Estimated by a model fitted to DFT

At the ML-estimated r²SCAN+rVV10 level, cubic KHgF3(110) on top of trigonal SrMg2N2(0001) shows a work of separation of 1.84 J/m².
At the ML-estimated r²SCAN+rVV10 level, cubic YH2(111) on top of tetragonal PdHg(110) shows a work of separation of 1.83 J/m².
According to ML-estimated r²SCAN+rVV10, P-6m2 MoP(0001) on I4/mmm OsAl2(101) (remark: this method failed a lab check: work of separation) has a work of separation of 4.35 J/m².
At the ML-estimated r²SCAN+rVV10 level, cubic MgCu2(110) on top of monoclinic As2S3(010) (remark: this method failed a lab check: work of separation) shows a work of separation of 1.41 J/m².
According to ML-estimated r²SCAN+rVV10, Pm-3m ZrRu(100) on Cmcm HfSi2(001) has a work of separation of 4.55 J/m².
At the ML-estimated r²SCAN+rVV10 level, orthorhombic ScSi(010) on top of tetragonal ZrSiO4(100) (remark: this method failed a lab check: work of separation) shows a work of separation of 1.03 J/m².
At the ML-estimated r²SCAN+rVV10 level, a film of Ba(110) on cubic perovskite-type KTaO3(110) (remark: this method failed a lab check: a work of adhesion's change between two substrates) shows a work of separation of 1.25 J/m².
According to ML-estimated r²SCAN+rVV10, cubic Li3Sb(111) on top of rhombohedral InBO3(10-14) has a work of separation of 1.33 J/m².
According to ML-estimated r²SCAN+rVV10, GaSe(0001) [P63/mmc] on top of cubic GaN(111)A has a work of separation of 0.19 J/m².
According to ML-estimated r²SCAN+rVV10, P-3m1 Ti2O(10-10) on Pnma Ir3Si4(100) has a work of separation of 4.5 J/m².
At the ML-estimated r²SCAN+rVV10 level, orthorhombic YScO3(100) on top of tetragonal AlGaAs2(112) [zincblende (110)] shows a work of separation of 1.63 J/m².
According to ML-estimated r²SCAN+rVV10, cubic YZn(111) on top of cubic YN(100) (remark: this method failed a lab check: work of separation) has a work of separation of 1.68 J/m².
According to ML-estimated r²SCAN+rVV10, tetragonal TaNi2(112) on top of orthorhombic GeS(100) (remark: this method failed a lab check: work of separation) has a work of separation of 2.16 J/m².
According to ML-estimated r²SCAN+rVV10, cubic La2Zr2O7(110) on top of cubic KMgH3(110) has a work of separation of 0.63 J/m².
According to ML-estimated r²SCAN+rVV10, cubic ScF3(110) on top of rhombohedral NaInS2(10-14) has a work of separation of 0.46 J/m².
According to ML-estimated r²SCAN+rVV10, orthorhombic YSi(010) on top of hexagonal Y5Ge3(0001) has a work of separation of 1.88 J/m².
According to ML-estimated r²SCAN+rVV10, a film of Al(001) on rock salt-type VN(110) (remark: this method has passed no lab check, and failed one on pairs that react) has a work of separation of 2.7 J/m².
According to ML-estimated r²SCAN+rVV10, R-3 Pd20Te7(01-12) on Pm-3m Pd3Sn(100) has a work of separation of 2.79 J/m².
At the ML-estimated r²SCAN+rVV10 level, cubic NiSi2(111) on top of tetragonal Ta2Ni(211) shows a work of separation of 4.35 J/m².
At the ML-estimated r²SCAN+rVV10 level, tetragonal BaNb4O6(001) on top of tetragonal MgGeP2(001) (remark: this method failed a lab check: work of separation) shows a work of separation of 1.08 J/m².
According to ML-estimated r²SCAN+rVV10, monoclinic NdSe2(100) on top of triclinic HfZrO4(101) [baddeleyite (-101)] has a work of separation of 1.06 J/m².
According to ML-estimated r²SCAN+rVV10, cubic Ca(110) on top of orthorhombic BaGeO3(001) (remark: this method failed a lab check: work of separation) has a work of separation of 1.02 J/m².
At the ML-estimated r²SCAN+rVV10 level, tetragonal TiAl(001) on top of tetragonal Ta2B(101) shows a work of separation of 4.89 J/m².
According to ML-estimated r²SCAN+rVV10, orthorhombic LaRh(010) on top of cubic PbSe(110) (remark: this method failed a lab check: work of separation) has a work of separation of 1.23 J/m².
According to ML-estimated r²SCAN+rVV10, cubic Na2O(111) on top of orthorhombic RbO(011) has a work of separation of 0.24 J/m².
According to ML-estimated r²SCAN+rVV10, P63/mmc Mg(0001) on Im-3m Nb(111) has a work of separation of 2.38 J/m².
At the ML-estimated r²SCAN+rVV10 level, tetragonal CdSnAs2(110) on top of cubic CaO(100) shows a work of separation of 0.44 J/m².
According to ML-estimated r²SCAN+rVV10, Pm-3m Ni3Si(111) on P-3m1 La2O2S(0001) (remark: this method failed a lab check: work of separation) has a work of separation of 1.44 J/m².
According to ML-estimated r²SCAN+rVV10, tetragonal Y2BiO2(101) on top of tetragonal NbIr(110) has a work of separation of 2.54 J/m².
At the ML-estimated r²SCAN+rVV10 level, rhombohedral RbLaO2(10-14) on top of TiO2(110) [P42/mnm] shows a work of separation of 1.27 J/m².
At the ML-estimated r²SCAN+rVV10 level, orthorhombic ZnSb(010) on top of orthorhombic LaScO3(111) shows a work of separation of 0.71 J/m².
According to ML-estimated r²SCAN+rVV10, Im-3m Fe(110) on P63/m Nb3S4(11-20) has a work of separation of 2.07 J/m².